| formula | symmetry | theory | result |
|---|---|---|---|
| Ba$_2$Fe$_2$O$_5$ | Ima2 | ML-HSE06 | optical dielectric constant 4.47 |
| MoSi$_2$O$_6$ | C2/c | ML-HSE06 | optical dielectric constant 3.33 |
| SrCa$_3$Al$_2$Cr$_2$In$_4$S$_{16}$ | Cm | ML-r2SCAN and r2SCAN+rVV10 | optical dielectric constant 5.90 |
| trigonal ordered Ga0.5Al0.5SiSe | P-3m1 | ML-r2SCAN | r2SCAN electronic dielectric constant 7.60 |
| CaMnZnFe4Bi3O14 | P-1 | ML-HSE06 | optical dielectric constant 5.45 |
| Li$_4$Fe$_3$CrO$_8$ | Pmma | ML-r2SCAN+U and HSE06 | optical dielectric constant 4.46 |
| NaZn(CO3)(OH) | Pc | ML-r2SCAN | optical dielectric constant 2.55 |
| Ra$_9$Ni$_3$B$_4$O$_{18}$ | Pbam | ML-r2SCAN | optical dielectric constant 3.94 |
| Sr$_{10}$Hf$_2$Zr$_3$Se$_{20}$ | P1 | ML-r2SCAN | optical dielectric constant 6.53 |
| DyMoO$_4$Cl | C2/m | ML-r2SCAN | optical dielectric constant 3.48 |
| Mn$_2$Mg$_{11}$O$_{13}$ | I4$_1$/a | ML-HSE06 | optical dielectric constant 3.18 |
| SrNd2Ga2O7 | P42/mnm | ML-r2SCAN | optical dielectric constant 4.17 |